Surrogate-model predictions for known or invented materials (not first-principles results):

| crystal | theory | remark | threshold shift [V] |
|---|---|---|---|
| amorphous SiO2/HfO2 with a dipole layer of Sn oxide (3.6×10¹⁴ cations/cm²) | ML-DFT (r2SCAN) | a learned potential made the glass; this method failed a lab check; the HfO2 is largely crystalline | -0.016 |
| SiO2/HfO2 (amorphous, oxide dipole layer with V/Yb = 50/50) | ML-DFT (r2SCAN) | a learned potential made the glass; this method failed a lab check; the HfO2 is largely crystalline | -0.117 |
| amorphous SiO2/HfO2 with an oxide layer of 75% La and 25% Be | ML-DFT (r2SCAN) | a learned potential made the glass; this method failed a lab check; the HfO2 is largely crystalline | -0.515 |
| amorphous SiO2/HfO2 with an oxide layer of 75% Cs and 25% Pm | ML-DFT (r2SCAN) | a learned potential made the glass; this method failed a lab check; the HfO2 is largely crystalline | -1.821 |
| SiO2/HfO2 (amorphous, oxide dipole layer with Ce/Bi = 50/50) | ML-DFT (r2SCAN) | a learned potential made the glass; this method failed a lab check; the HfO2 is largely crystalline | -0.594 |
| SiO2/HfO2 (amorphous, oxide dipole layer with Gd/Ta = 50/50) | ML-DFT (r2SCAN) | a learned potential made the glass; this method failed a lab check; the HfO2 is largely crystalline | -0.209 |
| SiO2/HfO2 (amorphous, oxide dipole layer with Rb/Na = 75/25) | ML-DFT (r2SCAN) | a learned potential made the glass; this method failed a lab check; the HfO2 is largely crystalline | -2.124 |
| a-SiO2/a-HfO2 interface with WO_x interlayer | ML-DFT (r2SCAN) | a learned potential made the glass; this method failed a lab check; the HfO2 is largely crystalline | -0.222 |
| amorphous SiO2/HfO2 with an oxide layer of 75% Tb and 25% Ta | ML-DFT (r2SCAN) | a learned potential made the glass; this method failed a lab check; the HfO2 is largely crystalline | -0.288 |
| amorphous SiO2/HfO2 with an oxide layer of 75% Tb and 25% Y | ML-DFT (r2SCAN) | a learned potential made the glass; this method failed a lab check; the HfO2 is largely crystalline | -0.409 |
| SiO2/HfO2 (amorphous, oxide dipole layer with Ga/Ca = 50/50) | ML-DFT (r2SCAN) | a learned potential made the glass; this method failed a lab check; the HfO2 is largely crystalline | -0.451 |
| SiO2/HfO2 (amorphous, oxide dipole layer with B/Y = 75/25) | ML-DFT (r2SCAN) | a learned potential made the glass; this method failed a lab check; the HfO2 is largely crystalline | -0.229 |
| SiO2/HfO2 (amorphous, oxide dipole layer with Ca/La = 75/25) | ML-DFT (r2SCAN) | a learned potential made the glass; this method failed a lab check; the HfO2 is largely crystalline | -0.832 |
| SiO2/HfO2 (amorphous, oxide dipole layer with W/Ca = 75/25) | ML-DFT (r2SCAN) | a learned potential made the glass; this method failed a lab check; the HfO2 is largely crystalline | -0.373 |
| SiO2/HfO2 (amorphous, oxide dipole layer with B/Nd = 50/50) | ML-DFT (r2SCAN) | a learned potential made the glass; this method failed a lab check; the HfO2 is largely crystalline | -0.398 |
| amorphous SiO2/HfO2 with a dipole layer of Mo oxide (10.9×10¹⁴ cations/cm²) | ML-DFT (r2SCAN) | a learned potential made the glass; this method failed a lab check; the HfO2 is largely crystalline | -0.245 |
| SiO2/HfO2 (amorphous, oxide dipole layer with In/Sm = 75/25) | ML-DFT (r2SCAN) | a learned potential made the glass; this method failed a lab check; the HfO2 is largely crystalline | -0.240 |
| a-SiO2/a-HfO2 heterostructure with a ternary oxide interlayer of 50 cation% Be and 50 cation% U at a cation sheet density of 3.6×10¹⁴ cm⁻² | ML-DFT (r2SCAN) | a learned potential made the glass; this method failed a lab check; the HfO2 is largely crystalline | -0.057 |
| amorphous SiO2/HfO2 with an oxide layer of 75% Eu and 25% Sc | ML-DFT (r2SCAN) | a learned potential made the glass; this method failed a lab check; the HfO2 is largely crystalline | -0.346 |
| SiO2/HfO2 (amorphous, oxide dipole layer with Li/Sr = 50/50) | ML-DFT (r2SCAN) | a learned potential made the glass; this method failed a lab check; the HfO2 is largely crystalline | -1.048 |
| amorphous SiO2/HfO2 with an oxide layer of 50% In and 50% Sr | ML-DFT (r2SCAN) | a learned potential made the glass; this method failed a lab check; the HfO2 is largely crystalline | -0.776 |
| a-SiO2/a-HfO2 heterostructure with a ternary oxide interlayer of 50 cation% Ca and 50 cation% Ti at a cation sheet density of 10.9×10¹⁴ cm⁻² | ML-DFT (r2SCAN) | a learned potential made the glass; this method failed a lab check; the HfO2 is largely crystalline | -0.442 |
| amorphous SiO2/HfO2 with an oxide layer of 75% Gd and 25% Mo | ML-DFT (r2SCAN) | a learned potential made the glass; this method failed a lab check; the HfO2 is largely crystalline | -0.335 |
| SiO2/HfO2 (amorphous, oxide dipole layer with Nd/Ge = 75/25) | ML-DFT (r2SCAN) | a learned potential made the glass; this method failed a lab check; the HfO2 is largely crystalline | -0.460 |